# Approximate values from a learned model for real and hypothetical materials (not first-principles results)

a-Si₀.₄₄Mg₀.₂₂Al₀.₁₈La₀.₁₆Ox by ML-HSE06 (remark: a learned potential made the glass) => predicted band gap including tail states 5.59 eV
amorphous Ga38Ge16Te42Se4 by ML-r²SCAN+D3 (remark: a learned potential made the glass) => predicted band gap excluding tail states 1.37 eV
a-Si₀.₈₂Ti₀.₁₂Mg₀.₀₆Ox by ML-r²SCAN (remark: a learned potential made the glass) => predicted band gap including tail states 3.31 eV
a-Ga₀.₄₉Se₀.₃Ge₀.₁₉Te₀.₀₂ by ML-r²SCAN+D3 (remark: a learned potential made the glass) => predicted band gap excluding tail states 1.61 eV
amorphous Si82Ta18 oxynitride with 28% N by ML-r²SCAN (remark: a learned potential made the glass) => predicted band gap including tail states 2.46 eV
amorphous As93Al7 oxynitride with 25% N by ML-HSE06 (remark: a learned potential made the glass) => predicted band gap including tail states 3.38 eV
amorphous As31Sb30Ge6Te14Se19 by ML-HSE06 (remark: a learned potential made the glass) => predicted band gap excluding tail states 1.42 eV
a-Si₀.₇₉Sc₀.₁₂Mg₀.₀₉Ox by ML-HSE06 (remark: a learned potential made the glass) => predicted band gap including tail states 5.73 eV
amorphous Si84Mg8Y8 oxynitride with 11% N by ML-r²SCAN (remark: a learned potential made the glass) => predicted band gap including tail states 3.99 eV
amorphous Sb82Ti18 oxide by ML-HSE06 (remark: a learned potential made the glass) => predicted band gap including tail states 3.60 eV
a-Sb₀.₅₄Se₀.₄₆ by ML-r²SCAN+D3 (remark: a learned potential made the glass) => predicted band gap excluding tail states 1.15 eV
a-Ge₀.₃₅S₀.₂₇Te₀.₂₂Si₀.₁₆ by ML-r²SCAN+D3 (remark: a learned potential made the glass) => predicted band gap excluding tail states 1.40 eV
a-Si₀.₅Ta₀.₂₆Ti₀.₂₄Ox by ML-r²SCAN (remark: a learned potential made the glass) => predicted band gap including tail states 3.45 eV
a-Al₀.₆₁Si₀.₂₃Y₀.₁₆Ox by ML-HSE06 (remark: a learned potential made the glass) => predicted band gap including tail states 5.49 eV
a-Se₀.₃₅Ge₀.₃S₀.₁₈Si₀.₀₉Sb₀.₀₈ by ML-HSE06 (remark: a learned potential made the glass) => predicted band gap excluding tail states 2.04 eV
amorphous silicon magnesium oxynitride (Si₀.₉₅Mg₀.₀₅O₁.₄₁₈N₀.₃₅₅) by ML-r²SCAN (remark: a learned potential made the glass) => predicted band gap including tail states 3.92 eV